Neural-network predictions (not simulated directly).

When Cr4MnGaSi2 (space group I4/mcm) is calculated with ML-r2SCAN meta-GGA, the atomisation energy per atom is 3.84 eV/atom.

When In3Sn4 (space group Cmcm) is calculated with ML-r2SCAN meta-GGA, the atomisation energy per atom is 2.75 eV/atom.

We ran ML-r2SCAN+rVV10 on Zn3Se2S (space group Pmmn) and found that its atomisation energy per atom is 3.06 eV/atom.

When BaLaNi2 (space group Pmn2_1) is calculated with ML-r2SCAN meta-GGA, the atomisation energy per atom is 3.89 eV/atom.

When Sm6USeO18 (space group I41/amd) is calculated with ML-r2SCAN meta-GGA, the atomisation energy per atom is 6.24 eV/atom.

We ran ML-r2SCAN meta-GGA on Y6Ge3P2Se (space group C2/m) and found that its atomisation energy per atom is 5.27 eV/atom.

When LaCo2P3 (space group Amm2) is calculated with ML-r2SCAN+rVV10, the atomisation energy per atom is 5.05 eV/atom.

We ran ML-r2SCAN meta-GGA on Ba3W2MoO9 (space group P63/mmc) and found that its atomisation energy per atom is 6.18 eV/atom.